orthorhombic GaPt7CoLa2 in Amm2 by ML-r2SCAN => plasma energy ħω_p 2.86 eV
GeSbTe glass (atomic ratio Ge:Sb:Te = 9:37:54) by ML-r2SCAN with HSE06's shift (remark: a learned potential made the glass; this method failed a lab check) => estimated Tauc gap 0.60 eV
cubic HfBi12O20 in I23, missing bismuth atom by ML-r2SCAN with HSE06 band edges (remark: further charges may be stable) => transition level ε(0/1+) measured from the VBM 0.99 eV
triclinic In2ZnAu9 in P-1 by ML-r2SCAN => heat of formation -0.11 eV per atom
triclinic C22H22Na2N8O6S2 in P-1 by ML-r2SCAN+rVV10 => hole effective mass 12.4 m_0
cobalt(0001) bonded to strontium fluoride (110) (fluorite structure) by ML-r2SCAN+rVV10 with HSE06 band edges => n-type barrier height 3.85 eV
Na6PoH2Se in Pnma by ML-r2SCAN => estimated band-gap energy 2.39 eV
hexagonal InGa3Ca5 in P63/mcm by ML-r2SCAN => estimated band-gap energy 0.00 eV
monoclinic V4Ti3Te3O12 in C2 by ML-r2SCAN+U => conduction-band effective mass 3.0 m_0
tetragonal AgGa6BaTeAs3 in I-4m2 by ML-r2SCAN => heat of formation -0.42 eV per atom
cubic Al5Ni6Zr2 in Pm-3 by ML-PBEsol => bulk resistivity at room temperature 45.1 μΩ·cm
Ta15C14 in Immm by ML-optB86b-vdW => estimated band-gap energy 0.00 eV
InxAl1−xAs (x = 0.1875)/magnesium sulfide (substrate: GaAs(001)) by ML-HSE06 + spin-orbit coupling (remark: this method failed a lab check) => valence band discontinuity ΔE_v (positive if higher in the first layer) 2.37 eV
Hf2PdN in Cmcm, (150) surface by ML-r2SCAN => E_surf 1.85 J/m^2
tetragonal ordered In2Se1.5S1.5 in I-4m2 by ML-r2SCAN => high-frequency dielectric constant ε_∞ (r2SCAN) 6.91
triclinic NaAs15 (1-11) in P-1, from the bulk band edges by ML-r2SCAN+rVV10 => ionization potential (IP) 4.85 eV
InxGa1−xAs (x = 0.9375)/In0.4375Al0.4375Ga0.125As (substrate: In0.75Al0.25As(001)) by ML-HSE06 + spin-orbit coupling (remark: this method failed a lab check) => valence band discontinuity ΔE_v (positive if higher in the first layer) 0.20 eV
iron(110) bonded to gallium oxide (0001) (corundum structure) by ML-r2SCAN+rVV10 with HSE06 band edges => n-type barrier height 1.36 eV
GaSbSeS glass (atomic ratio Ga:Sb:Se:S = 25:16:25:34) by ML-r2SCAN+D3 (remark: a learned potential made the glass) => formation energy E_f -0.46 eV per atom
triclinic V8Al2LuNaCs2Si14O46 in P1 by ML-r2SCAN+U+rVV10 => heat of formation -2.91 eV per atom
trigonal Ac2Sn7BSb2Pd9 in P3m1 by ML-r2SCAN => bulk resistivity at room temperature 40.3 μΩ·cm
amorphous P37Zr25Si24B14 oxide by ML-r2SCAN (remark: a learned potential made the glass) => static dielectric constant ε_0 6.71
BiIBr4 in C2/c by ML-HSE06 => estimated band-gap energy 2.81 eV
rhombohedral Ti2Li3KF12 (12-32) in R-3 by ML-r2SCAN => E_surf 0.27 J/m^2